Learned estimates of DFT results for materials that may not exist:

Compound  Symmetry  System  Functional  Remark  Result
Sr-terminated SrHfO$_3$(010)–Sb(0001) interface  -  -  ML-r2SCAN+rVV10  this method failed a lab check  work of separation (WoS) 0.36 J/m^2
KTa$_{0.75}$Nb$_{0.25}$O$_3$/SrHf$_{0.5}$Ti$_{0.5}$O$_3$ heterostructure (substrate: SrTiO$_3$(001))  -  -  an ML model of a dielectric-dependent hybrid with spin–orbit coupling  this method failed a lab check  barrier height for electrons going from the first layer to the second layer 1.23 eV
Ca$_3$AsN(001) contacted by Ag(111), coincidence cell 4  -  -  ML-r2SCAN+rVV10 with HSE06 band edges  this method failed a lab check  φ$_{Bn}$ 1.47 eV
Sn$_7$InZr$_7$La  P2$_1$/c, no. 14  -  ML-DFT (r2SCAN)  -  ρ(300 K) 55 μΩ·cm
amorphous S$_{63}$Ge$_{18}$Ag$_{12}$Si$_7$  -  -  ML-r2SCAN+rVV10  a learned potential made the glass  mass per unit volume 3.31 g/cm3
film of CuInTe$_2$(001) on As$_2$Te$_3$(100)  -  -  ML-r2SCAN+rVV10  this method failed a lab check  work of interfacial separation 0.22 J/m^2
PbScCaF$_7$  C2, no. 5  neutral F vacancy (V$_{F}$), F-rich conditions  ML-r2SCAN+rVV10  -  formation energy 6.02 eV
SrCuAs(10-10) contacted by HoRh(110)  -  -  ML-r2SCAN+rVV10 with HSE06 band edges  this method failed a lab check; 4f levels left out  φ$_{Bn}$ 0.58 eV
Hg$_2$Ag$_{12}$Zn$_5$F$_{33}$  I4/m, no. 87  -  ML-DFT (r2SCAN)  -  predicted energy gap 0.00 eV
HfSi$_2$–Cd$_2$SeTe(001) interface  -  -  ML-DFT (r2SCAN)  -  interface energy per unit area -0.09 J/m^2
orthorhombic magnesium tin nitride  -  Li at the Mg position (Li$_{Mg}$)  ML-r2SCAN with HSE06 band edges  further charges may be stable  ε(0/−) − E$_v$ 0.75 eV
In0.4375Ga0.5625As/InP on GaSb(001)  -  -  ML-HSE06 with spin–orbit coupling  this method failed a lab check  barrier height for holes going from the first layer to the second layer 0.42 eV
Pt$_2$ZnZr  Pmmn, no. 59  -  ML-DFT (r2SCAN)  -  plasma frequency ω$_p$ 4.59 eV
KNiAsO$_4$·H$_2$O  Pmn2$_1$, no. 31  -  ML-r2SCAN+U and HSE06  -  static dielectric constant ε$_0$ 6.8
zinc metasilicate  R3c, no. 161  300 K  ML-DFT (r2SCAN)  -  k$_L$ (no isotope scattering) 10.9 W/m·K
Na5CaTaP4  Cc  at 300 K  ML-DFT (r2SCAN)  -  k$_L$ (no isotope scattering) 1.18 W/m·K